Values estimated by a neural network for real and hypothetical materials (not calculations).

ML-r²SCAN+rVV10 with HSE06 band edges run on Pm-3m SrTl(110) on P42/nmc ZrO2(001) (remark: this method failed a lab check) finished: electron barrier = 0.86 eV
ML-r²SCAN+rVV10 with HSE06 band edges run on monoclinic Pt₆Si₅(001)/orthorhombic SiSe₂(100) (remark: this method failed a lab check) finished: electron barrier = 0.67 eV
ML-r²SCAN+rVV10 with HSE06 band edges run on B2 YbIn(110)/cubic NaCl(100), coincidence cell 2 (remark: this method failed a lab check) finished: electron barrier = 1.31 eV
ML-r²SCAN+rVV10 with HSE06 band edges run on Pm-3m YAg(110) on Fm-3m CdF2(110) (remark: this method failed a lab check) finished: electron barrier = 0.01 eV
ML-r²SCAN+rVV10 with HSE06 band edges run on bcc Cr(100)/monoclinic ZnSiO₃(110), coincidence cell 3 (remark: this method failed a lab check) finished: electron barrier = 1.73 eV
ML-r²SCAN+rVV10 with HSE06 band edges run on fcc Cu(110)/chalcopyrite AgGaTe₂(110) (remark: this method failed a lab check) finished: electron barrier = 0.43 eV
ML-r²SCAN+rVV10 with HSE06 band edges run on P4/mmm TaRu(101) on Pnma ThSe2(100) (remark: this method failed a lab check) finished: electron barrier = -0.07 eV
ML-r²SCAN+rVV10 with HSE06 band edges run on hexagonal WN(10-12)/cubic La₂O₃(110) (remark: this method failed a lab check) finished: electron barrier = 1.16 eV
ML-r²SCAN+rVV10 with HSE06 band edges run on 3C-Ag(111)/chalcopyrite CuBS₂(101) (remark: this method failed a lab check) finished: electron barrier = 1.64 eV
ML-r²SCAN+rVV10 with HSE06 band edges run on orthorhombic NiSi(001)/tetragonal BaZrN₂(001) (remark: this method failed a lab check) finished: electron barrier = 0.10 eV
ML-r²SCAN+rVV10 with HSE06 band edges run on face-centered cubic Pt(100)/C-type Lu₂Si₂O₇(110) (remark: this method failed a lab check) finished: electron barrier = 3.08 eV
ML-r²SCAN+rVV10 with HSE06 band edges run on cubic Laves phase MgCu₂(110)/monoclinic NdS₂(100) (remark: this method failed a lab check; 4f levels left out) finished: electron barrier = -0.38 eV